La4Y2Al2Sb3RhO18 in P-3m1, (11-20) surface, from the bulk band edges; ML-hybrid DFT (HSE06); electron affinity: 2.1 eV